These calculated values have been blurred a little, so none is exact.

For Pnnm RuSb2(101) on I4/mcm BaTe2(112), the valence offset (film less substrate) expected from approximate r2SCAN+rVV10 with HSE06 band edges is about -0.5 eV.
The approximate r2SCAN+rVV10 with HSE06 band edges functional places the valence offset (film less substrate) for the P63mc CuI(10-10)/C2/m In2Ge2O7(111) heterointerface at 3.57 eV.
System: R3m MoS2(0001) on Fm-3m CeO2(111); functional: approximate r2SCAN+rVV10 with HSE06 band edges; valence offset (film less substrate): 1.50 eV.
Turning to the P-3m1 Mg3Sb2(0001)/F-43m CdTe(111)B heterointerface, the approximate r2SCAN+rVV10 with HSE06 band edges valence offset (film less substrate) amounts to about 1.1 eV.
In this work, the valence offset (film less substrate) for the P-3m1 BaMg2As2(10-11)/P3m1 CuScS2(11-20) heterointerface at the approximate r2SCAN+rVV10 with HSE06 band edges level is about -0.12 eV.
Note that the approximate r2SCAN+rVV10 with HSE06 band edges valence offset (film less substrate) for the R3m InSe(0001)/Fm-3m Li2S(111) heterointerface is about -0.27 eV.
With approximate r2SCAN+rVV10 with HSE06 band edges, the valence offset (film less substrate) for F-43m AlAs(110) on Pnma Sb2Se3(100) is -0.07 eV.
The approximate r2SCAN+rVV10 with HSE06 band edges prediction for the valence offset (film less substrate) of the Imma MgB7(011)/P3121 Te(10-10) heterointerface is about -1.0 eV.
